Machine-learning estimates, not calculations

Calculations on a pair made of lutetium at the hafnium position and cadmium at the hafnium position in polar orthorhombic HfO₂ (Pca2₁) with ML-predicted HSE yield a binding energy (positive if they attract) (Fermi level at the conduction band's bottom) of -0.26 eV. With estimated HSE, we obtain for a pair made of interstitial sodium and a substitutional germanium atom in cubic diamond (C) a binding energy (positive if they attract) (Fermi level at the valence band's top) of -0.12 eV.